{"compound": "film of tetragonal In (101) on tetragonal MgF2 (101), fit 4", "method": "ML-r2SCAN+rVV10", "remark": "this method failed a lab check", "W_sep [J m⁻²]": 0.32}
{"compound": "film of rhombohedral Ba3V2O8 (0001) on trigonal CaZn2As2 (0001)", "method": "ML-r2SCAN+rVV10", "remark": "this method failed a lab check", "W_sep [J m⁻²]": 0.55}
{"compound": "film of tetragonal MoSi2 (001) on hexagonal CdSe (10-10)", "method": "ML-r2SCAN+rVV10", "remark": "this method failed a lab check", "W_sep [J m⁻²]": 0.96}
{"compound": "P63/mmc BN(0001) on Fm-3m LaN(100)", "method": "ML-r2SCAN+rVV10", "remark": "this method failed a lab check", "W_sep [J m⁻²]": 0.40}